Values estimated by a neural network:

Compound	Space group	Theory	Remark	Result
MgS/Al0.1875Ga0.8125As0.5625P0.4375, strained to InP (110)	-	ML-HSE06 with spin–orbit coupling	this method failed a lab check	electron barrier from the first layer into the second -0.66 eV
MoTiNiO6	Pna21, no. 33	ML-r²SCAN+U	-	estimated band gap 2.30 eV